Ti8Nb7 [P4_2/mnm, tetragonal], (101) facet by ML-r²SCAN → workfunction 3.74 eV
amorphous Si62Al26Y12 oxide by ML-r²SCAN (remark: a learned potential made the glass) → formation energy per atom -3.06 eV atom⁻¹
Ni2TeO5 [C2/c, monoclinic] by ML-r²SCAN → ε∞ (r2SCAN) 4.79
SrHfO3/Ca0.5Pb0.5Hf0.75Ti0.25O3 heterostructure (substrate: BaTiO3(001)) by an ML model of a dielectric-dependent hybrid + spin-orbit coupling (remark: this method failed a lab check) → CBO (Ca0.5Pb0.5Hf0.75Ti0.25O3 − SrHfO3) -1.36 eV
a-Si–N–H (72 at.% Si, 12 at.% N and 16 at.% H, ρ = 2.342 g/cm³) by ML-r2SCAN+rVV10 (remark: a learned potential made the glass) → tensile modulus 110 GPa
amorphous SiO2–HfO2 dielectric stack incorporating a layer of Pm–Bi–O with cation fractions of 75% Pm and 25% Bi by ML-r²SCAN (remark: a learned potential made the glass; this method failed a lab check; the HfO2 is largely crystalline) → Vt shift -0.636 V
Ca3LaFe6Pd2 [Pm] by ML-r²SCAN → bulk modulus B0 67 GPa
Cs4WRuO6 [P-1, triclinic] by ML-r2SCAN+U → bulk modulus B0 28.9 GPa
ZrPtAl4 [I4/mmm], (118) surface by ML-r²SCAN → surface energy per unit area 1.60 J/m²
MgInGa2 [I4/mmm, tetragonal] by ML-r²SCAN → heat of formation 0.03 eV atom⁻¹
Y2BiIn [P2_1/m, monoclinic], (111) facet by ML-r2SCAN+rVV10 → workfunction 3.86 eV
cadmium germanium phosphide [I-42d, tetragonal], Si atom occupying a P lattice site (Si(P)) by ML-r2SCAN with HSE06 band edges (remark: further charges may be stable) → (0/-) CTL above the VBM 0.41 eV
silver, iron dissolved at low concentration by ML-r²SCAN → enthalpy of solution from the pure element 1.23 eV
amorphous Ga0.6Y0.4O0.91N0.39/InGaAs2 by ML-r2SCAN with hybrid band edges (remark: a learned potential made the glass; this method failed a lab check) → conduction band discontinuity (Ga0.6Y0.4O0.91N0.39 minus InGaAs2) 1.52 eV
Ti5S4 [I4/m, tetragonal], (110) facet by ML-RPBE → energy of chlorine adsorption with the revised Perdew–Burke–Ernzerhof (RPBE) functional -1.51 eV
LiAl5Se8 [P-42m, tetragonal], (102) facet by ML-r²SCAN → ionization potential (IP) 6.12 eV
γ-magnesium orthosilicate, Al atom occupying a Mg lattice site (Al(Mg)), at the chemical potential limit most favorable to the defect by ML-r2SCAN with HSE06 band edges (remark: further charges may be stable) → E_form (EF at midgap) 0.58 eV
Ru(10-10)/monolayer arsenene by ML-r2SCAN+rVV10 → unrelaxed work of separation W_sep 3.56 J/m²
VIr3(100) (Pm-3m)/BaMg2P2(10-11) (P-3m1) by ML-r2SCAN+rVV10 with HSE06 band edges (remark: this method failed a lab check) → Ec − EF at the interface 0.08 eV
gallium arsenide [F-43m, cubic], C atom occupying an As lattice site (C(As)) by ML-HSE06 (remark: further charges may be stable) → (0/-) CTL above the VBM 0.03 eV
MgAl2O4(100) (Fd-3m) covered by BiAlO3(11-20) (R3c) by ML-r2SCAN+rVV10 with HSE06 band edges → VBO (BiAlO3 − MgAl2O4) 0.97 eV
Mn4Pt10ZnSi [P2/m, monoclinic], neutral Mn-site vacancy (V(Mn)), Mn-rich chemical potentials by ML-r²SCAN → E_f 2.25 eV
SrLa2O4 [Fd-3m, cubic] by ML-r²SCAN → high-frequency dielectric constant ε∞ 3.65
Pt(100)/monolayer WSe2 by ML-r2SCAN+rVV10 → unrelaxed work of separation W_sep 1.27 J/m²